Fm-3m Co2MnGa(110) on P63/mmc Ru(0001) was studied in ML-r²SCAN+rVV10 (remark: this method failed a lab check), where its ideal work of separation (W$_{sep}$) equals 5.07 J m⁻². VF$_{4}$ (Fdd2) was studied in ML-r²SCAN, where its effective mass of electrons equals 18.8 m_0.